Estimates for ideal, clean interfaces

Formula & Functional & Remark & Work of separation [J/m²] \\
\hline
P42/mnm MoO2(100) on R-3m PdCoO2(01-15) & ML-r²SCAN+rVV10 & - & 1.51 \\
HfGeO$_4$(112)–Sc(0001) interface & ML-r²SCAN+rVV10 & this method failed a lab check: a work of adhesion's change between two substrates & 3.55 \\
hexagonal TaGe$_2$(0001)/hexagonal Nb$_4$AlC$_3$(0001) & ML-r²SCAN+rVV10 & - & 4.34 \\
cubic TiRe(110)/orthorhombic IrSi(101) & ML-r²SCAN+rVV10 & - & 5.66 \\
CaSnO$_3$(001)–Pd(001) interface & ML-r²SCAN+rVV10 & this method failed a lab check: a work of adhesion's change between two substrates & 1.59 \\
Fm-3m Ag(111) on R-3m Ge4As2Te7(0001) & ML-r²SCAN+rVV10 & this method failed a lab check: work of separation & 0.8 \\
Immm V3B4(001) on P-4m2 AlInP2(100) [zincblende (110)] & ML-r²SCAN+rVV10 & this method failed a lab check: work of separation & 3.02 \\
hexagonal AlB$_2$(0001)/cubic RuAl(100) & ML-r²SCAN+rVV10 & - & 6.58 \\
Cmcm TiSi2(001) on Fm-3m Ag(110) & ML-r²SCAN+rVV10 & - & 1.93 \\
MoSi-terminated Mo$_3$Si(001)–Mg(0001) interface & ML-r²SCAN+rVV10 & this method has passed no lab check, and failed one on pairs that react & 2.2 \\
cubic Cs(110)/cubic Fe(110) & ML-r²SCAN+rVV10 & - & 0.94 \\
CuAu(101) on Mo2N(100) (anti-anatase structure) & ML-r²SCAN+rVV10 & this method has passed no lab check, and failed one on pairs that react & 2.73 \\
orthorhombic Pt$_2$Ge$_3$(201)/tetragonal Ca$_4$Bi$_2$O(001) & ML-r²SCAN+rVV10 & this method failed a lab check: work of separation & 1.11 \\
hexagonal MgB$_2$(10$\bar{1}$0)/cubic ZrRh$_3$(110) & ML-r²SCAN+rVV10 & - & 5.29 \\
hexagonal Ta$_5$N$_6$(0001)/hexagonal CdSe(0001)A & ML-r²SCAN+rVV10 & this method failed a lab check: work of separation & 2.09 \\
hexagonal TaSi$_2$(10$\bar{1}$1)/tetragonal CuAu(110) & ML-r²SCAN+rVV10 & - & 2.96 \\